Neural-network predictions for real and hypothetical materials (not simulated directly).

[ML-r2SCAN+rVV10] Fm-3m Ag(100)/P6_3/mcm Ti5Si3(10-10) (remark: this method failed a lab check): work of separation = 2.8 J/m²
[ML-r2SCAN] La12Ni6Pd intermetallic in Immm, orthorhombic: bulk modulus = 40 GPa
[ML-r2SCAN] amorphous Se oxynitride with 35% N (remark: a learned potential made the glass): formation energy = -1.0 eV/atom
[ML-r2SCAN] Al4Zn2Ni6Pt3 intermetallic in P-4m2, tetragonal, paired Zn-on-Pt and Pt-on-Zn antisites, charge: 0: energy to exchange two nearby atoms = 0.1 eV
[ML-r2SCAN+rVV10 with HSE06 band edges] Tl2CdGeTe3S in Cm, monoclinic, V_Te defect, at the allowed chemical potentials that minimize its formation energy (remark: further charges may be stable): formation energy with Fermi level in mid gap = 1.1 eV
[ML-r2SCAN+rVV10] Tl(0001) on top of V-terminated cubic perovskite-structured SrVO3(001) (remark: this method failed a lab check): work of separation = 0.7 J/m²
[ML-DD-RSH-CAM] Ca7Si2N10 in P-43m, cubic, Li_Ca defect (remark: further charges may be stable): transition level above valence band (0/-1) = 1.0 eV
[ML-HSE06] MgSe (magnesium selenide) in Fm-3m, cubic, I_Se defect (remark: further charges may be stable): transition level above valence band (+1/0) = 2.7 eV
[ML-r2SCAN] LaRu2As2 (lanthanum ruthenium arsenide) in P4/nmm, tetragonal: formation energy = -0.8 eV/atom
[ML-r2SCAN] Zn3Cu5Pd4Au12 in P-6m2, (0001) surface: surface energy = 1.0 J/m2
[ML-r2SCAN] K2BaPd3 intermetallic in P6/mmm, hexagonal, (20-21) surface plane: surface energy = 0.4 J/m2
[ML-r2SCAN] (001) NaGe3B3As7 surface in P2/m, monoclinic: surface energy = 0.2 J/m2
[ML-r2SCAN+rVV10] amorphous Ta0.8Zr0.2O2.4 (remark: a learned potential made the glass): Young's modulus = 98 GPa
[ML-r2SCAN] Ti5NbZn6 intermetallic in Immm, orthorhombic: bulk modulus = 123 GPa
[an ML model of the study of adsorption in HSE06 (starting from r2SCAN+rVV10's structures)] LaCr3N (lanthanum chromium nitride) in Pm-3m, cubic, (100) surface plane: adsorption energy of H by HSE06 = -0.9 eV
[ML-r2SCAN+rVV10] Pm-3m FeRh(110)/Pnna GeAsSe(001) (remark: this method failed a lab check): work of separation = 1.4 J/m²
[ML-r2SCAN+rVV10 with HSE06 band edges] I4/mmm Ca4P2O(001) on Pbam PbZrO3(100): valence offset (film less substrate) = 1.5 eV
[ML-r2SCAN] Ca3Pd2 intermetallic in R-3, rhombohedral: resistivity at 300 K = 19 μΩ cm
[ML-r2SCAN with HSE06 band edges] Sr5Mn2O9 (strontium manganese oxide) in P321, trigonal, C_O defect (remark: further charges may be stable): transition level above valence band (0/-1) = 2.7 eV
[ML-r2SCAN] (001) Se6YSb3 surface in Immm, orthorhombic: surface energy = 0.1 J/m2
[ML-r2SCAN] SnSi in Fmmm: mean linear thermal expansion at 300 K = 8 ppm/K
[ML-r2SCAN with HSE06 band edges] Zn(OH)2·H2O in P1, O vacancy, in the growth that favours it most (remark: further charges may be stable): formation energy with Fermi level in mid gap = 1.4 eV
[ML-r2SCAN with HSE06 band edges] Zr2Si on ZnO(10-10) (remark: this method failed a lab check): electron barrier = -0.2 eV
[ML-r2SCAN+rVV10] Ba3LaHg6Bi3 intermetallic in Cmmm, orthorhombic, (100) surface plane: surface energy = 0.7 J/m2